{"formula": "K2In10O14(OH)4·H2O", "sg": "P-1, No. 2", "xc": "ML-hybrid DFT (HSE06)", "estimated band gap [eV]": 3.4}
{"formula": "barium titanium nitride BaTiN3", "sg": "Cc, No. 9", "xc": "ML-HSE06 with spin-orbit coupling where it matters, averaged at 300 K, over all directions", "average hole effective mass (HSE06) [m0]": 1.9}
{"formula": "tin arsenide SnAs", "sg": "P6_3/mmc, No. 194", "case": "neutral Sn monovacancy (V(Sn)), tin chemical potential at its upper limit", "xc": "ML-r2SCAN+rVV10", "formation enthalpy [eV]": 1.5}
{"formula": "Al0.75Hf0.25O0.65N0.65 glass", "xc": "ML-DFT (r2SCAN)", "remark": "a learned potential made the glass", "ε(0)": 13}
{"formula": "ZnFe2O4", "sg": "P4122", "case": "interstitial Zn, in the growth that favours it most", "xc": "ML-r2SCAN with HSE06 band edges", "remark": "further charges may be stable", "formation energy with the Fermi level at midgap [eV]": 1.5}
{"formula": "a-SiO2/(In,V)O_x/a-HfO2 (In:V = 50:50 in the interlayer)", "xc": "ML-DFT (r2SCAN)", "remark": "a learned potential made the glass; this method failed a lab check; the HfO2 is largely crystalline", "threshold voltage shift [V]": -0.14}
{"formula": "amorphous Sn63Zn20Si11In6 oxide", "xc": "ML-r2SCAN+rVV10", "remark": "a learned potential made the glass", "energy of formation ΔE_f [eV atom⁻¹]": -1.9}
{"formula": "AgS2O7", "sg": "P-1", "xc": "ML-DFT (r2SCAN)", "m_h [m0]": 4}
{"formula": "monolayer HfSe2 on RuO2(110)", "xc": "ML-r2SCAN+rVV10 with HSE06 band edges", "remark": "this method failed a lab check", "E_c − E_F at the interface [eV]": 0.7}
{"formula": "Au2InSn2 intermetallic", "sg": "P2_1/m, No. 11", "xc": "ML-DFT (r2SCAN)", "plasma frequency [eV]": 5.9}
{"formula": "bismuth indium telluride BiIn7Te12", "sg": "C2/m, No. 12", "xc": "ML-r2SCAN and r2SCAN+rVV10", "optical permittivity ε_opt": 12}
{"formula": "spinel O4Rh2Zn", "case": "interstitial H (H(i))", "xc": "ML-hybrid DFT (HSE06)", "remark": "further charges may be stable", "acceptor level (0/-) above E_v [eV]": 2.5}
{"formula": "Fm-3m Cs2PtCl6(100) on Pbam Ca2SnO4(010)", "xc": "ML-r2SCAN+rVV10", "remark": "this method failed a lab check", "interface separation energy [J/m²]": 0.4}
{"formula": "CsPt2In intermetallic", "sg": "C2/c, No. 15", "xc": "ML-DFT (r2SCAN)", "estimated band gap [eV]": 0.0}
{"formula": "ZrTe2–1L-arsenene interface", "xc": "ML-r2SCAN+rVV10 with HSE06 band edges", "remark": "this method failed a lab check", "E_c − E_F at the interface [eV]": 1.4}
{"formula": "Zn2GeSiN4", "sg": "I-4", "case": "Zn migration by the interstitial mechanism, charge: 2, path: the easiest", "xc": "ML-HSE06 on a learned potential's paths", "E_mig [eV]": 0.6}